Estimated by a model fitted to DFT

formula, case, method, remark, transition level above valence band (+1/0) [eV]
monoclinic HfO2, Mn on Hf's site next to Ta on Hf's site, surrogate HSE06, shallow levels aren't counted, 1.63